Estimates from a network trained on simulations for materials that may not exist (not first-principles results):

[ML-r2SCAN+rVV10] TaIr3(111) [Pm-3m]/dinickel silicide (001) [Pnma] stack (remark: this method failed a lab check): work of separation = 4.68 J/m²
[ML-r2SCAN+rVV10] P3221 SiO2(10-10) on Pna21 BiInO3(100), fit 3 (remark: this method failed a lab check): work of separation = 3.04 J/m²
[ML-r2SCAN+rVV10] Pm-3m CsPbBr3(100) on P-6m2 NbN(10-10) (remark: this method failed a lab check): work of separation = 0.46 J/m²
[ML-r2SCAN+rVV10] BaNbO3(100) [Pm-3m]/Sb2Te2Se(0001) [R-3m] stack (remark: this method failed a lab check): work of separation = 0.86 J/m²